# Properties predicted by machine learning for real and hypothetical materials (not calculations)

With ML-r2SCAN+rVV10, we obtain for a tetragonal ZnSc4P4Te(112) slab (#129) a work function of 4.36 eV.